scandium molybdenum oxide (Sc₂MoO₆) (space group Pc) / ML-HSE06 / high-frequency dielectric constant ε_∞: 4.86
a-HfO₂ with a CoSn metal gate / ML-r2SCAN (remark: a learned potential made the glass) / unrelaxed W_sep: 0.39 J/m2
SrLa₃Zn₂Al₂Sb₂ (space group R3̄m) / ML-r2SCAN / estimated electronic band gap: 0.00 eV
Cd₂HgSe₂F₂ (space group Cc) / ML-r2SCAN / CBM effective mass: 0.197 mₑ
hexagonal MgTe(101̄0) on top of tetragonal PbTiO₃(100) / ML-r2SCAN+rVV10 with HSE06 band edges / valence band offset of MgTe with respect to PbTiO₃: 1.80 eV
EuGd₃Se₂O₁₂ (space group Pbca) / ML-r2SCAN+rVV10 / estimated electronic band gap: 0.65 eV
monolayer WSSe (Se side down) on NiAl(110) / ML-r2SCAN+rVV10 with HSE06 band edges (remark: this method failed a lab check) / electron Schottky barrier: 1.08 eV
RbKAgO(NO₃) (space group Pca2₁) / ML-r2SCAN (remark: without LO-TO splitting) / highest-frequency Γ mode without LO–TO splitting: 1401 cm-1
barium manganese hafnium oxide (Ba₄Mn₃HfO₁₂) (space group Pmn2₁) / ML-r2SCAN+U / ΔE_f: -2.84 eV/atom
interface of InₓGa₁₋ₓN (x = 0.0625) with In₀.₂₅Al₀.₃₁₂₅Ga₀.₄₃₇₅N grown on GaN(0001) / ML-HSE06 + spin-orbit coupling (remark: this method failed a lab check) / conduction band offset of In₀.₂₅Al₀.₃₁₂₅Ga₀.₄₃₇₅N with respect to In₀.₀₆₂₅Ga₀.₉₃₇₅N: -0.14 eV
ordered Cs₀.₅Rb₀.₅TeOF₅ (space group P1) / ML-r2SCAN / CBM effective mass: 1.15 mₑ
La5CoTe5P2 (space group P42/mmc) / ML-PBEsol / bulk modulus: 58 GPa